Estimates, from a fitted model

For each compound: ML-estimated refractive index n; ML-estimated bandgap [eV]; ML-estimated bulk modulus [GPa]; ML-estimated volume per atom V₀ [Å^3]; ML-estimated Young's modulus [GPa]
K3NaFeH6: 1.73 2.4 24.3 15.39 38
Rb2Sr2S3O12 (P213): 1.55 7.3 36.4 15.37 47
(NH4)2MnBr6: 1.82 3.5 16.1 16.80 18
Na2NiRhF7: 1.52 3.1 58 12.40 69
Rb2Zn2Cr3O12: 1.88 2.2 28.8 16.28 42
Rb4Au2Si8O21: 1.62 3.3 45.5 15.65 70
Pd0.0236Pb0.5654Cd0.292Sr0.119F2 (Fm-3m): 1.67 4.6 66 15.79 63
NaCuH3: 2.24 2.6 27.5 10.36 44
Sm3Al5O12: 1.86 6.0 181 11.13 260
Er2Rh2S5O16: 1.92 2.6 55 13.28 77
CaPr6H6SO6: 2.26 2.9 93 14.83 130
Mg0.063Zr0.063Y0.1748Al0.6992N: 2.25 4.4 160 11.63 230
Na2TiO3: 1.80 4.2 65 13.04 90
Ce0.11Sm0.89O1.75 (Ia-3): 2.03 3.5 144 15.40 170
BaZn(SiO3)2: 1.71 5.7 75 13.37 100
Zn2H8Se3N2O12: 1.70 4.8 30.9 10.72 43
Mn0.0698Ba0.8022Ca0.983Sr0.147C2O6: 1.65 4.9 67 12.96 76
K4Ca2La2Si2O11: 1.73 5.6 76 15.66 100
K2ErH4ClO4: 1.57 5.8 31.1 14.08 40
Cs2CuS1.92Se0.08O14H12: 1.50 3.3 20.5 11.87 25
CuBr0.96Cl0.04: 2.14 3.0 36.9 23.4 30
BaClF0.98H0.02: 1.65 7.7 44.7 23.4 51
Cd7P4H2Te2O22: 1.83 4.2 75 12.82 77
LiYb0.2Sc0.8Si2O6: 1.67 4.2 115 11.17 170
VH2PF10: 1.35 3.8 13.5 12.30 26
LiBSi3O8: 1.58 8.2 80 10.81 130
Mn4NaO22Ta6: 2.25 2.3 163 11.63 190
Cs2Ca2(WO4)3: 1.75 4.4 34.9 18.12 52
K2PdBr6: 2.43 1.6 16.2 30.1 17
MnClO4: 1.81 3.1 20.8 14.89 37
KMn0.15Zn0.85F3: 1.46 6.0 74 13.72 80
BaCl6H8S2: 1.64 6.3 12.6 18.48 13